Every entry in this file is a machine-learned estimate of what the listed functional would return, not a calculated or measured result. Some random noise has been added.

We consider interstitial Mn and substitutional Ta on the Si site in adjacent positions in the SiGe lattice, for which the estimated HSE06 neutral-pair binding energy is 1.4 eV.
In this work, the segregation energy per dopant atom for an interface between Zr5Ge3 (Mn5Si3 type) and Si(111) containing the Pd_i defect (remark: an idealized interface) at the estimated r2SCAN level is -1.66 eV.
The value we adopt for the estimated HSE06 pair binding energy (energy of the isolated neutral defects minus that of the neutral pair) of Si in which a single vacancy has captured the Co interstitial is 3.9 eV.
At the estimated r2SCAN+rVV10 level, the work of separation for an interface holding 1/3 ML of F between Ir(001) and B-type pentoxide-type Ta2O5(110) (remark: this method failed a lab check: a work of adhesion's change between two substrates) is 1.2 J/m².
The estimated r2SCAN value of the relaxed interfacial work of separation for Rh(111) bonded to YF3(010) (β-YF3 structure) with O at an areal density of 9.9 nm^-2 in between (remark: not checked against measurements) is 0.02 J/m2.
Evaluating the binding energy (energy released when two neutral defects form a neutral pair) for vanadium occupying one In site adjacent to a single B interstitial in zinc-blende InP with estimated HSE06 gives 1.29 eV.
For an interstitial Li atom at the interface of Si(111) with an overlayer of Mo3Si (remark: an idealized interface), we find the estimated r2SCAN interface segregation energy (referenced to the dopant inside the semiconductor, negative if the best interface site attracts it) to be about -0.42 eV.
At the estimated r2SCAN level, the segregation energy for interstitial Ta at the interface of Ge(110) with an overlayer of CaSi (remark: an idealized interface) is -1.3 eV.
Going by estimated r2SCAN+rVV10, the separation energy per unit area (after relaxation, impurity kept on the side that minimizes the energy) for the TiAl(101)/IrO2(100) (rutile structure) junction incorporating F at 9.9 atoms per nm² (remark: this method has passed no lab check, and failed one on pairs that react) should be about 3.6 J/m².
For the neutral-state binding energy for a substitutional Li atom next to one Se atom in place of a host Ge atom in Ge (Fd-3m), the estimated HSE06 value is 2.61 eV.
Estimated HSE06 predicts the neutral complex binding energy for interstitial Ag and Si occupying one Te site on neighbouring sites in ZnTe (F-43m) to be 1.9 eV.
Checked the estimated HSE06 interstitial trapping energy for the complex formed when C at an interstitial site joins the dopant-decorated vacancy Zn4V in silicon (remark: all defects neutral) and got about 3.43 eV.
Estimated r2SCAN+rVV10 predicts the relaxed work of separation (impurity left on the energetically preferred surface) for the interface between Au(111) and rock salt-type HfN(110) containing 7.6 atoms/nm² of Cl (remark: this method has passed no lab check, and failed one on pairs that react) to be about 0.34 J/m².
With exchange and correlation described by estimated HSE06, the binding energy (cost of moving the two defects far apart, all species neutral) for vanadium substituting for Si immediately neighbouring the Ru interstitial in silicon is about 1.7 eV.
The estimated r2SCAN functional places the bulk-to-interface segregation energy for Te substituting for Si at the RhSn/Si(111) interface (remark: an idealized interface) at -2.2 eV.
In this work, the interfacial work of separation (both surfaces relaxed, impurity retained by the one that binds it more strongly) for the NiAl(110)/anti-CdI2-type Ta2C(01-11) interface after the addition of C impurities at 7.2e14 cm⁻² (remark: not checked against measurements) at the estimated r2SCAN level is about 2.97 J/m².
Note on the Sb(0001)/LaOBr(001) (matlockite structure) stack with 7.3 atoms/nm² of O between the layers (remark: not checked against measurements): work of separation after relaxation with estimated r2SCAN is about 0.1 J/m².
